Rough figures, taken from calculations and perturbed at random.

For a system consisting of the ZrS3/SnS vdW heterojunction, the approximate r2SCAN+rVV10 with HSE06 band edges barrier height for electrons going from the bottom layer to the top layer is about -1.55 eV.
Going by approximate r2SCAN, the segregation energy at the most favorable site for a solid solution of sodium in iridium at a temperature of 700 K should be about -0.81 eV.
Note that the approximate PBE0 (+2/+1) charge transition level above the VBM for the (B(Al)–N(i)) defect complex in aluminum nitride (AlN) is 1.8 eV.
The approximate r2SCAN (VASP, relaxed, k points: 6) result for the electron barrier height shift of selenium replacing silicon at site 1 (surrounded by 1 Ge and 3 Si) in atomic layer 5 of sample 4 of an amorphous Ti0.33(Si,Ge)0.67 contact on Si0.5Ge0.5 is -0.6 eV.
According to approximate PBE0, the binding energy of the complex (C(Si)[0] + V(Si)[-1] -> (C(Si)-V(Si))[-1], positive = bound) for the (C(Si)–V(Si)) defect complex in α-quartz silica (remark: the host may rearrange around C_Si–v_Si(-1); C_Si–v_Si can rearrange into a lower defect) equals 1.39 eV.
In the approximate HSE06 description of P incorporated on the As sublattice at the Al0.25Ga0.75As-on-GaAs(001) interface (sheet concentration of 1.56×10¹⁴ atoms/cm²), the segregation energy E_seg from the Al0.25Ga0.75As interior is about 0.07 eV.
As for the (Ga(Ge)–In(Ge)) defect complex in germanium (Ge), the lowest energy found relative to the nearest-neighbour configuration for defects 4.01 Å apart in charge state -2 with approximate r2SCAN comes out at -0.58 eV.
Here the energy for Ga-site substitution in the In0.5Ga0.5As interior with respect to the main interfacial site for iron sitting on gallium or indium sites where the In0.5Ga0.5As layer meets the underlying InP(001) (sheet concentration of 1.43×10¹⁴ atoms/cm²) is given by approximate HSE06 as 0.06 eV.
[approximate HSE06] The metastable (-2/-3) charge transition level below the CBM for the (N(O)–Sr(Hf)) defect complex in ordered Hf0.5Zr0.5O2 (Pc, long-range-ordered alloy) is about 3.50 eV.
The approximate HSE06 binding energy of the complex (neutral pair from neutral constituents, positive = bound) for the (In(Sn)–Y(Sn)) defect complex in romarchite (tin monoxide) is about 0.70 eV.
The approximate HSE06 + SOC functional places the segregation energy ΔE_seg vs. bulk for silicon contacted by amorphous Ti0.50Si0.50 (sample 1) with Sb in place of Si at site 1 of plane 2 (4 neighboring Si atoms) at -0.77 eV.
According to approximate r2SCAN, the (0/-2) charge transition level above the VBM for Ge on Al's site next to Ge on Al's site in α-Al2O3 (R-3c) equals 5.3 eV.
The short answer is that the approximate HSE06 (Ansatz, on a learned potential's structure, coarse mesh) average segregation energy per defect for the S-doped Ru (11-23) GB (interstitial site 2) is -2.51 eV.
Our approximate r2SCAN estimate of the unrelaxed work of separation for a crystalline TaVN2 gate on a-HfO2, interfacial oxygen 2 nm⁻² (remark: a learned potential made the glass) is 3.54 J/m2.
Using approximate HSE06, we find that the binding energy of the complex (neutral pair from neutral constituents, positive = bound) for the (Zr(Sc)–H(i)) defect complex in cubic scandium oxide is 3.62 eV.
